Machine-learning estimates for known or invented materials (not calculations).

When Cs6NbSb3 (P21/m) is calculated with ML-r2SCAN+rVV10, the G is 7 GPa. We ran ML-r2SCAN+rVV10 on the ThNi2(10-10)/hexagonal cadmium sulfide (0001)A interface, fit 2 (remark: this method failed a lab check) and found that its ideal work of separation is 2.5 J/m2. When YbNi2Zn2(11-21) surface (P-3m1) is calculated with ML-RPBE, the ΔE_H (RPBE) is -0.5 eV. When RbAlSnO4 (I-4) is calculated with ML-r²SCAN (remark: without LO-TO splitting), the ω_max(Γ) is 858 1/cm.